Values estimated by a neural network for possibly hypothetical materials.

PtSn3 (Cmce), neutral vacancy on the Sn sublattice, Sn-rich conditions by ML-r²SCAN => total magnetic moment change ΔM 0.00 μ_B
Ti2Ge3Si (C222_1), neutral vacancy on the Si sublattice, Si-rich conditions by ML-r²SCAN => total magnetic moment change ΔM 0.00 μ_B
Zr3Mg4 (R-3), neutral vacancy on the Mg sublattice, Mg-rich conditions by ML-r²SCAN => total magnetic moment change ΔM 0.00 μ_B
TaS3 (P2_1/m), neutral vacancy on the S sublattice, S-rich conditions by ML-r2SCAN+rVV10 => total magnetic moment change ΔM 0.00 μ_B